crystal  space group  case  method  remark  result
amorphous SiO₂/Au₃Tl interface  -  -  ML-DFT (r2SCAN)  a learned potential made the glass  work of adhesion W_ad for rigid separation 0.10 J/m²
La(111) coating on SrO-terminated SrTiO₃(001)  -  -  ML-r2SCAN+rVV10  this method failed a lab check  work of separation 1.37 J/m²
amorphous In₀.₅Ga₀.₃₂Zn₀.₁₈O₁.₄₁  -  -  ML-r2SCAN+rVV10  a learned potential made the glass  ΔE_f -1.82 eV per atom
MoCuSi  P4/nmm, #129  (102) facet  ML-DFT (r2SCAN)  -  work function 4.66 eV
amorphous Al73Si23Ti4 oxide  -  -  ML-DFT (r2SCAN)  a learned potential made the glass  estimated band gap including tail states 3.34 eV
GaAlF6  P312  -  ML-DFT (r2SCAN)  -  hole effective mass m_h* 8.1 m_0
In₀.₇₅Al₀.₂₅As₀.₉₃₇₅Sb₀.₀₆₂₅–InAlAs (In fraction 0.75) heterointerface, coherently strained to (001)-oriented InP  -  -  ML-HSE06 with spin–orbit coupling  this method failed a lab check  valence band step from In₀.₇₅Al₀.₂₅As to In₀.₇₅Al₀.₂₅As₀.₉₃₇₅Sb₀.₀₆₂₅ 0.11 eV
amorphous Ge₀.₀₇Si₀.₃₂Se₀.₆₁  -  -  ML-r2SCAN+rVV10  a learned potential made the glass  material density 3.41 g/cm3
BiCo3O8  C2/m  -  ML-r2SCAN+U  -  effective mass of electrons 2.35 m_0
amorphous Hf₀.₅₆B₀.₄₄O₁.₇₈  -  -  ML-DFT (r2SCAN)  a learned potential made the glass  total dielectric constant (electronic + ionic) 12.0
CaZn₂O₃  Cmc2₁, #36  (310) facet  ML-DFT (r2SCAN)  -  adsorption energy E_ads of H at the r2SCAN level 0.31 eV
Fm-3m KBr(100) on Im-3m W(110)  -  -  ML-r2SCAN+rVV10  this method failed a lab check  work of separation 0.59 J/m²
CdAs₂  I4₁22, #98  sulfur interstitial, at the defect's most favorable μ limit  ML-r2SCAN+rVV10 with HSE06 band edges  further charges may be stable  formation energy for E_F in the middle of the band gap 1.55 eV
Cs₂Ca₂V₂SnTe₂O₁₆  P312, #149  -  ML-hybrid DFT (HSE06)  -  estimated electronic band gap 3.97 eV
ZnNiP₂S₆  Cc, #9  (331̄) facet  ML-DFT (r2SCAN)  -  valence band maximum below the vacuum level 6.04 eV
GeF₂(101)/trigonal SiO₂(011̄1) stack  -  -  ML-r2SCAN+rVV10 with HSE06 band edges  -  valence band step from SiO₂ to GeF₂ 1.96 eV
K3P2I9  P-3m1  (0001) surface  ML-DFT (r2SCAN)  -  adsorption energy E_ads of H at the r2SCAN level 0.68 eV
BiIn2O(GaO3)2  C2  -  ML-DFT (r2SCAN)  -  estimated electronic band gap 0.00 eV
Cs₂CaH₄  I4/mmm, #139  -  ML-hybrid DFT (HSE06)  -  estimated electronic band gap 4.14 eV
Ge–In₀.₆₈₇₅Al₀.₁₈₇₅Ga₀.₁₂₅P heterointerface, coherently strained to (001)-oriented Si₀.₃₁₂₅Ge₀.₆₈₇₅  -  -  ML-HSE06 with spin–orbit coupling  this method failed a lab check  valence band step from In₀.₆₈₇₅Al₀.₁₈₇₅Ga₀.₁₂₅P to Ge 1.02 eV
BaNiCu  P2₁/m, #11  neutral nickel-site vacancy, Ni-rich limit  ML-DFT (r2SCAN)  -  formation energy 0.52 eV
Hf  Im3̄m, #229  isolated Ge solute atom  ML-DFT (r2SCAN)  -  enthalpy of solution from the pure element -0.67 eV
amorphous SiScAlYOxNy (Si:Sc:Al:Y = 62:15:14:9, O:N = 88:12)  -  -  ML-DFT (r2SCAN)  a learned potential made the glass  formation energy E_f -2.87 eV per atom
Ca2TiSnSi2O10  P-1  Ho on Ca's site  ML-DD-RSH-CAM  further charges may be stable; 4f levels left out  donor level (+/0) above E_v 4.81 eV
solid solution of fluorine in aluminum at a temperature of 850 K  -  -  ML-DFT (r2SCAN)  -  grain boundary segregation free energy -0.72 eV
amorphous La₀.₄₉Hf₀.₂₈Si₀.₂Ta₀.₀₃O₁.₇₇  -  -  ML-DFT (r2SCAN)  a learned potential made the glass  total dielectric constant (electronic + ionic) 18.7
P4/nmm PbClF(001) on R-3m CdCl2(0001)  -  -  ML-r2SCAN+rVV10 with HSE06 band edges  -  valence band step from CdCl₂ to PbClF 0.76 eV
PrAcAl₂O₆  Fm3̄m, #225  chlorine dopant on an oxygen site, at the defect's most favorable μ limit  ML-r2SCAN with HSE06 band edges  further charges may be stable  formation energy for E_F in the middle of the band gap 2.80 eV
InAsSb (Sb fraction 0.125)–AlAsP (P fraction 0.1875) heterointerface, coherently strained to (001)-oriented GaAs₀.₃₇₅Sb₀.₆₂₅  -  -  ML-HSE06 with spin–orbit coupling  this method failed a lab check  conduction band step from InAs₀.₈₇₅Sb₀.₁₂₅ to AlAs₀.₈₁₂₅P₀.₁₈₇₅ 0.69 eV
TiBe₁₆Mo₄Rh₃  R3̄m, #166  -  ML-DFT (r2SCAN)  -  ħω_p 3.09 eV
amorphous Ge₀.₃₇Si₀.₁₁S₀.₅₂  -  -  ML-r2SCAN+D3  a learned potential made the glass  formation energy E_f -0.29 eV per atom
Hf2Mn18Nb3Si12Sn18  P6/mmm  -  ML-DFT (r2SCAN)  -  modulus of rigidity 71 GPa